non-crystalline Ga4Ge53Se29Si6Te8 by ML-r2SCAN+D3 (remark: a learned potential made the glass) -> predicted gap without tail states 1.28 eV
non-crystalline Ge27S65Se8 by ML-HSE06 (remark: a learned potential made the glass) -> predicted gap without tail states 3.04 eV
amorphous Si79Ta13La8 oxide by ML-HSE06 (remark: a learned potential made the glass) -> predicted gap with tail states 5.50 eV
amorphous Mg44Si31La25 oxide by ML-r2SCAN (remark: a learned potential made the glass) -> predicted gap with tail states 4.25 eV